These calculated values have been blurred a little, so none is exact

Q: What does approximate HSE06 hybrid DFT give for Zr substituting for Hf next to F at an interstitial site in monoclinic HfO2 (remark: the host may rearrange around Zr_Hf–F_i(0); Zr_Hf–F_i can rearrange into a lower defect)?
A: The transition level above valence band (0/-1) is 1.49 eV.

Q: What does approximate HSE06 hybrid DFT give for Cd substituting for Ga next to P substituting for N in hexagonal GaN (remark: Cd_Ga–P_N can rearrange into a lower defect)?
A: The binding energy (positive if they attract) (Cd_Ga(-1) + P_N(0) → Cd_Ga–P_N(-1)) is 0.17 eV.

Q: What does approximate HSE06 hybrid DFT give for C substituting for O next to Y substituting for Zr in monoclinic ZrO2 (remark: C_O–Y_Zr(+5) may not be converged)?
A: The transition level above valence band (+5/+3) is 2.17 eV.

Task: estimate the approximate HSE06 hybrid DFT result for Ti substituting for Si next to O at an interstitial site in 4H-SiC.
Answer: binding energy (positive if they attract) (Fermi level at the conduction band's bottom) 0.75 eV